Machine-learning estimates, not calculations

Crystal, Method, Remark, Result
cubic ZrC(100) with a trigonal Co2AlSi2(0001) overlayer, surrogate r2SCAN+rVV10, -, work of interfacial separation 2.72 J/m²
cubic Pd3Sn(100) with a B20 PdGa(100) overlayer, surrogate r2SCAN+rVV10, -, work of interfacial separation 3.2 J/m²
bcc V(110) with a tetragonal Y2BiO2(001) overlayer, surrogate r2SCAN+rVV10, -, work of interfacial separation 2.88 J/m²
fcc Al(110) with a cubic LaSn3(100) overlayer, surrogate r2SCAN+rVV10, -, work of interfacial separation 1.44 J/m²
hexagonal GaS(0001) with a hexagonal PdTe(0001) overlayer, surrogate r2SCAN+rVV10, this method failed a lab check: work of separation, work of interfacial separation 0.56 J/m²
rhombohedral Sr3P2O8(01-12) with a rhombohedral BiAlO3(11-20) overlayer, surrogate r2SCAN+rVV10, -, work of interfacial separation 1.72 J/m²
Cd(0001) coating on polar orthorhombic hafnia-structured ZrO2(210), surrogate r2SCAN+rVV10, this method failed a lab check: a work of adhesion's change between two substrates, work of separation (WoS) 0.66 J/m²
tetragonal Nb4N5(001) with a cubic ZrN(100) overlayer, surrogate r2SCAN+rVV10, -, work of interfacial separation 2.63 J/m²